Surrogate-model predictions

{"formula": "tetragonal CuAu(110) on cubic ZrRu(110)", "xc": "ML-estimated r2SCAN+rVV10", "work of separation [J/m²]": 3.46}
{"formula": "monoclinic Pt₃Si(11-1) on rhombohedral alumina(0001)", "xc": "ML-estimated r2SCAN+rVV10", "remark": "this method failed a lab check: work of separation", "work of separation [J/m²]": 1.52}
{"formula": "cubic iron(110) on hexagonal ZrNi₃(10-10)", "xc": "ML-estimated r2SCAN+rVV10", "work of separation [J/m²]": 4.34}
{"formula": "hexagonal yttrium diboride (10-11) on α-Ti₂Se(110)", "xc": "ML-estimated r2SCAN+rVV10", "work of separation [J/m²]": 2.88}
{"formula": "Ima2 Ba2In2O5(100) on I-4m2 KGa3(112)", "xc": "ML-estimated r2SCAN+rVV10", "work of separation [J/m²]": 2.5}
{"formula": "tetragonal Y₂BiO₂(101) on B2 NdZn(110)", "xc": "ML-estimated r2SCAN+rVV10", "work of separation [J/m²]": 1.54}
{"formula": "Fm-3m NaBr(100) on Fm-3m Ar(100)", "xc": "ML-estimated r2SCAN+rVV10", "work of separation [J/m²]": 0.09}
{"formula": "film of silver(001) on rhombohedral trifluoride-structured aluminum fluoride (10−10)", "xc": "ML-estimated r2SCAN+rVV10", "remark": "this method failed a lab check: a work of adhesion's change between two substrates", "work of separation [J/m²]": 0.25}
{"formula": "Pm-3m TaIr3(110) on F-43m InSb(110)", "xc": "ML-estimated r2SCAN+rVV10", "remark": "this method failed a lab check: work of separation", "work of separation [J/m²]": 3.05}
{"formula": "cubic PtAl(100) on hexagonal vanadium phosphide (10-10)", "xc": "ML-estimated r2SCAN+rVV10", "work of separation [J/m²]": 2.2}
{"formula": "tetragonal tantalum dioxide (110) on hexagonal magnesium(10-10)", "xc": "ML-estimated r2SCAN+rVV10", "work of separation [J/m²]": 1.36}
{"formula": "pyrite-type palladium diarsenide (111) on face-centered cubic aluminum(100)", "xc": "ML-estimated r2SCAN+rVV10", "work of separation [J/m²]": 2.24}
{"formula": "silicon carbide (111)B [F-43m] on hexagonal molybdenum disulfide (0001)", "xc": "ML-estimated r2SCAN+rVV10", "work of separation [J/m²]": 0.59}
{"formula": "cubic aluminum arsenide (110) on tetragonal barium titanate (100)", "xc": "ML-estimated r2SCAN+rVV10", "work of separation [J/m²]": 1.04}
{"formula": "hexagonal Hf₅Al₃N(10-10) on tetragonal barium tungstate (001)", "xc": "ML-estimated r2SCAN+rVV10", "remark": "this method failed a lab check: work of separation", "work of separation [J/m²]": 1.03}
{"formula": "orthorhombic FeAl₆(100) on CsCl-type TiTc(110)", "xc": "ML-estimated r2SCAN+rVV10", "work of separation [J/m²]": 3.81}
{"formula": "C2/c V2Se9(110) on P63/mmc AgAlO2(10-10)", "xc": "ML-estimated r2SCAN+rVV10", "work of separation [J/m²]": 0.39}
{"formula": "cubic iron(100) on high-temperature barium germanate (001)", "xc": "ML-estimated r2SCAN+rVV10", "remark": "this method failed a lab check: work of separation", "work of separation [J/m²]": 0.77}
{"formula": "face-centered cubic gold(110) on cubic Ta₃Al₂C(110)", "xc": "ML-estimated r2SCAN+rVV10", "work of separation [J/m²]": 4.11}
{"formula": "rutile-type iridium oxide (110) on half-Heusler ZrCoBi(110)", "xc": "ML-estimated r2SCAN+rVV10", "remark": "this method failed a lab check: work of separation", "work of separation [J/m²]": 3.16}
{"formula": "tetragonal dimolybdenum nitride (100) on Co2Si-type dinickel germanide (101)", "xc": "ML-estimated r2SCAN+rVV10", "work of separation [J/m²]": 3.7}
{"formula": "F-43m CdTe(111)B on Immm RbO(011)", "xc": "ML-estimated r2SCAN+rVV10", "work of separation [J/m²]": 0.56}
{"formula": "monoclinic Ni₃Sn₄(001) on monoclinic gallium(III) selenide (010)", "xc": "ML-estimated r2SCAN+rVV10", "remark": "this method failed a lab check: work of separation", "work of separation [J/m²]": 1}
{"formula": "orthorhombic silver selenate (111) on titanium dioxide (100) [P4₂/mnm]", "xc": "ML-estimated r2SCAN+rVV10", "work of separation [J/m²]": 0.46}